Machine-learning estimates, not calculations

fluorite-type praseodymium dihydride (111) covered by cubic scandium trialuminide (100); ML-predicted r²SCAN+rVV10; work per unit area to separate the interface into two free surfaces 1.48 J/m²
chalcopyrite silver indium telluride (110) covered by trigonal ThCu₂P₂(10-11); ML-predicted r²SCAN+rVV10; work per unit area to separate the interface into two free surfaces 0.65 J/m²